Surrogate-model predictions

Within ML-r2SCAN+rVV10, Sr(001)/N-ended Ta2N(0001) (ε-Fe2N type) (remark: this method has passed no lab check, and failed one on pairs that react) is found to have a work of separation of 1.8 J/m².

Within ML-r2SCAN+rVV10, NaLuS2(0001) [R-3m] covered by SrGa2Te4(010) [Cccm] is found to have a work of separation of 0.8 J/m².

Within ML-r2SCAN+rVV10, CdSe(110) [F-43m] covered by GeF2(011) [P2_12_12_1] is found to have a work of separation of 0.3 J/m².

InOF(011) [Fddd] covered by Zr5Te6(11-20) [P-3m1] was studied in ML-r2SCAN+rVV10 (remark: this method failed a lab check: work of separation), where its work of separation equals 1.8 J/m².

Within ML-r2SCAN+rVV10, Im-3m K(100) on P63/mmc Ru(0001) is found to have a work of separation of 1.3 J/m².

Within ML-r2SCAN+rVV10, IrGe(001) [Pnma] covered by HfSi(110) [Pnma] is found to have a work of separation of 3.2 J/m².

Mg(0001)/LaInO3(001) (orthorhombic perovskite type) was studied in ML-r2SCAN+rVV10 (remark: this method failed a lab check: a work of adhesion's change between two substrates), where its work of separation equals 2.2 J/m².

HgIn(01-12) [R-3m] covered by Ta2N(11-2-1) [P-31m] was studied in ML-r2SCAN+rVV10, where its work of separation equals 2.2 J/m².

Within ML-r2SCAN+rVV10, P4/nmm AcOCl(001) on P-3m1 CaO2H2(0001) is found to have a work of separation of 0.2 J/m².

Ca4Sb2O(001) [I4/mmm] covered by Sr3SnO(100) [Pm-3m] was studied in ML-r2SCAN+rVV10 (remark: this method failed a lab check: work of separation), where its work of separation equals 0.7 J/m².

Pd(100) [Fm-3m] covered by TaB2(10-11) [P6/mmm] was studied in ML-r2SCAN+rVV10, where its work of separation equals 3.9 J/m².

Within ML-r2SCAN+rVV10, Sn(100)/SrF2(110) (fluorite type) (remark: this method failed a lab check: a work of adhesion's change between two substrates) is found to have a work of separation of 0.3 J/m².

Within ML-r2SCAN+rVV10, TaSi2(0001) [P6_422] covered by V2AlC(0001) [P6_3/mmc] is found to have a work of separation of 6 J/m².

Within ML-r2SCAN+rVV10, Mo2C(101) [Pbcn] covered by W(111) [Pm-3n] is found to have a work of separation of 6.1 J/m².

ZnCl2(010) [Pna2_1] covered by Ti8C5(01-12) [R-3m] was studied in ML-r2SCAN+rVV10 (remark: this method failed a lab check: work of separation), where its work of separation equals 1.6 J/m².

InSb(110) [F-43m] covered by ZnF2(100) [P4_2/mnm] was studied in ML-r2SCAN+rVV10, where its work of separation equals 0.6 J/m².

Within ML-r2SCAN+rVV10, CuPd(110)/CaF2(110) (fluorite type) (remark: this method failed a lab check: a work of adhesion's change between two substrates) is found to have a work of separation of 0.7 J/m².

La2O3(01-11) [P-3m1] covered by Ni3Si(110) [Pm-3m] was studied in ML-r2SCAN+rVV10 (remark: this method failed a lab check: work of separation), where its work of separation equals 1.9 J/m².

Pm-3m YAg(110) on R-3c Ga2O3(01-12) was studied in ML-r2SCAN+rVV10 (remark: this method failed a lab check: work of separation), where its work of separation equals 2.7 J/m².

La(111)/LiNbO3(11−20) (lithium niobate type) was studied in ML-r2SCAN+rVV10 (remark: this method failed a lab check: a work of adhesion's change between two substrates), where its work of separation equals 1.9 J/m².

FeNi(001) [P4/mmm] covered by WSi2(001) [I4/mmm] was studied in ML-r2SCAN+rVV10, where its work of separation equals 4 J/m².

Within ML-r2SCAN+rVV10, TiAl(101)/LaInO3(100) (orthorhombic perovskite type) (remark: this method failed a lab check: a work of adhesion's change between two substrates) is found to have a work of separation of 2.7 J/m².

NaBr(100) [Fm-3m] covered by AlP(110) [F-43m] was studied in ML-r2SCAN+rVV10, where its work of separation equals 0.2 J/m².

Within ML-r2SCAN+rVV10, MgO2H2(0001) [P-3m1] covered by B13C2(0001) [R-3m] (remark: this method failed a lab check: work of separation) is found to have a work of separation of 0.4 J/m².